Learned estimates of DFT results for known or invented materials

Calculations on Ba4Sb2S (I-42d) with ML-r²SCAN+rVV10 (remark: without LO-TO splitting) yield a highest Γ-point phonon frequency of 169 cm^-1. Calculations on the tetragonal PtNi(101) surface (P4/mmm, #123) with ML-r2SCAN yield a work function of 5.10 eV. Calculations on monoclinic Mn2Cs3O4 (P21/c, #14) with ML-r²SCAN+U and HSE06 yield a low-frequency dielectric constant of 10.4. Calculations on the (11-20) surface of LaBS3 (R3m) with ML-r²SCAN+D4 yield a specific surface energy of 0.42 J m⁻². Calculations on the rhombohedral IrNiO3(3-1-21) surface (R-3, #148) with ML-r2SCAN yield a specific surface energy of 1.46 J m⁻². Calculations on Pd3Pt4Rh2 (C2/m) with ML-r2SCAN yield a formation energy per atom of 0.00 eV per atom. Calculations on the monoclinic TcZrPb2O6(100) surface (P21/c, #14) with ML-r²SCAN+U+rVV10 yield a specific surface energy of 1.18 J m⁻². With ML-r²SCAN+rVV10, we obtain for bilayer WNiBr5 (remark: this method failed a lab check) a W_sep of 0.223 J m⁻². With ML-HSE06 + spin-orbit coupling, we obtain for the junction between Si0.4375Ge0.4375Sn0.125 and AlAsSb (Sb content 6.25%), strained to Si (001) (remark: this method failed a lab check) a valence band offset of Si0.4375Ge0.4375Sn0.125 with respect to AlAs0.9375Sb0.0625 of 0.86 eV. With ML-HSE06 + spin-orbit coupling, we obtain for the junction between InGaAs (In content 87.5%) and In0.3125Al0.1875Ga0.5As, strained to GaP0.5Sb0.5 (001) (remark: this method failed a lab check) a valence band offset of In0.875Ga0.125As with respect to In0.3125Al0.1875Ga0.5As of 0.28 eV. Calculations on (Ga2O3)0.37(SiO2)0.342(SnO2)0.288 glass with ML-r²SCAN with HSE06's shift (remark: a learned potential made the glass; this method failed a lab check) yield a predicted Eg (Tauc) of 3.45 eV. With an ML model of a learned potential, we obtain for Ge15As18Te67 glass a mass density (ρ) of 5.31 g/cc. With ML-r2SCAN, we obtain for a film of Ti5Sn3 on diamond (110) an interfacial energy γ of 2.73 J m⁻². Calculations on Ti3C2Cl2/ML MoSi2N4 with ML-r²SCAN+rVV10 yield a Wad (unrelaxed) of 0.29 J m⁻². With ML-HSE06, we obtain for the orthorhombic K2UO5Ge(010) surface (Cmcm, #63) (from the bulk band edges) an ionization potential of 3.36 eV. Calculations on TaC (100)/ML BiOI with ML-r²SCAN+rVV10 yield a Wad (unrelaxed) of 0.48 J m⁻². Calculations on monoclinic Th2NaRb3O6 (C2/c, #15) with ML-HSE06 yield a predicted band-gap energy of 4.83 eV. With ML-r²SCAN with HSE06 band edges, we obtain for a film of ZrGa2 on GaN (000-1) (remark: this method failed a lab check) an n-type Schottky barrier height of 0.71 eV. Calculations on VGa2NiMo2O12 (Pnma) (at 300 K) with ML-r²SCAN+U yield a lattice thermal conductivity without isotope scattering of 4.6 W/mK. With ML-r²SCAN+rVV10, we obtain for a film of Cd (0001) on Mo2N (100) (remark: this method failed a lab check) an ideal work of separation of 1.88 J m⁻². Calculations on the Pd2TlSe3 bilayer with ML-r²SCAN+rVV10 (remark: this method failed a lab check) yield a W_sep of 0.526 J m⁻². With ML-PBEsol, we obtain for cubic Pd3Al (Pm-3m, #221) a bulk resistivity at room temperature of 14.5 μΩ·cm. Calculations on tetragonal CdCaRb2F6 (P4/mbm, #127) with ML-r2SCAN yield a predicted band-gap energy of 5.31 eV. Calculations on orthorhombic Ag2NiC2O6 (Fdd2, #43) with ML-r2SCAN (remark: without LO-TO splitting) yield a highest Γ-point phonon frequency of 1470 cm^-1. With ML-HSE06 + spin-orbit coupling, we obtain for the junction between MgZnO (Mg content 25%) and In0.0625Al0.5Ga0.4375N, strained to ZnO (0001) (remark: this method failed a lab check) a valence band offset of Mg0.25Zn0.75O with respect to In0.0625Al0.5Ga0.4375N of 0.08 eV. With ML-RPBE, we obtain for the hexagonal Zn2Si(10-10) surface (P-62m, #189) a CO adsorption energy (RPBE) of -0.23 eV. With ML-r2SCAN, we obtain for orthorhombic NbBiO4 (Cmc21, #36) an average electron effective mass of 1.16 m₀. Calculations on (SiO2)0.477(SrO)0.386(Ta2O5)0.136 glass with ML-r2SCAN (remark: a learned potential made the glass) yield a predicted energy gap including band tails of 4.09 eV. With ML-HSE06, we obtain for Ni on Ta's site in TaON (C2/m) (remark: further charges may be stable) an acceptor ionization energy (0/−1) of 0.96 eV. With ML-HSE06, we obtain for Li2Pt4O9 (P-3c1) a formation energy per atom of -0.82 eV per atom. With ML-r2SCAN, we obtain for cubic Co4Sr3Ge4 (I-43m, #217) a bulk resistivity at room temperature of 87 μΩ·cm. With ML-RPBE, we obtain for the rhombohedral B10Se3(10-14) surface (R-3m, #166) a ΔE_H (RPBE) of -0.40 eV.